Surrogate-model predictions (not calculations)

Task: estimate the ML-r²SCAN+rVV10 result for tetragonal NaGaTe5Mo3Se3 (space group I-42d).
Answer: effective mass (holes) 2.38 mₑ

Q: What does ML-DFT (r2SCAN) give for monoclinic CsUO3Cl (space group P21/m)?
A: The effective mass (holes) is 6.8 mₑ.

Q: What does ML-r²SCAN+rVV10 give for triclinic C21H16NOV (space group P-1)?
A: The effective mass (holes) is 14.7 mₑ.

Q: What does ML-r²SCAN+rVV10 give for hexagonal Sr2TeS (space group P63/mmc)?
A: The effective mass (holes) is 0.71 mₑ.